Crystal  Space group  Theory  Daylight transmittance of a 10 nm film [%]
Sc3Ni4P4O2  I4/mmm  ML-DFT-r2SCAN  35.3
ZrOsZn2  Cmcm  ML-DFT-r2SCAN  20.1
tetragonal Sr2GaBi4  I4/mmm, #139  ML-r2SCAN+rVV10  34.9
rhombohedral ZrMn7Al15Fe  R-3m, #166  ML-DFT-r2SCAN  21.7